## Y₈Cu₂Ag (C2/m)
ML-r²SCAN results
C44: 29.6 GPa

## Ca2Cu3P4 (Ibam)
ML-r²SCAN results
remark: probably metallic, and in good metals electrons carry most of the heat
κ_min: 1.10 W m-1 K-1

## RbBr (100)/ZnSiN₂ (120) interface
ML-r2SCAN+rVV10 with HSE06 band edges results
E_c(RbBr) - E_c(ZnSiN₂): -0.36 eV

## K2Mg2TeO6 (C2/m)
ML-r2SCAN+U results
DFT+SOC formation energy: -2.14 eV atom⁻¹

## interface of InₓAl₁₋ₓAs (x = 0.6875) with In₀.₉₃₇₅Al₀.₀₆₂₅As₀.₅P₀.₅ on InP(001)
ML-HSE06 with spin–orbit coupling results
estimated E_g(In₀.₉₃₇₅Al₀.₀₆₂₅As₀.₅P₀.₅): 0.96 eV

## AgScTiS₄ (Imma), T/K = 300
ML-r²SCAN results
median group velocity of heat-carrying phonons: 2.32 km s⁻¹

## TiIr₄Au₂Ge (P4/mmm)
ML-r²SCAN results
absorptive part of the interband relative permittivity at 1.5 eV: 29.6

## Ba3Ca9La4Cd32 (P-1)
ML-r²SCAN results
resistivity–mean free path product along the worst axis: 42.6 ×10⁻¹⁶ Ω m²

## Se₁₈H₁₆O₅S (P1̄)
ML-r2SCAN+rVV10 shifted to the HSE06 gap results
direct absorption edge (α = 10 μm⁻¹): 2.95 eV

## TeGa₂Sn (Cmce)
ML-r²SCAN results
650 nm reflectance: 58.4 %

## Ca₁₂Mg₆Cr₂SnBi₃ (P6̄m2)
ML-r²SCAN results
V/N: 29.8 Å^3/atom

## ordered SrBiSn₀.₅Ge₁.₅O₆ (C2)
ML-r²SCAN results
net spin moment: 0.000 μ_B/atom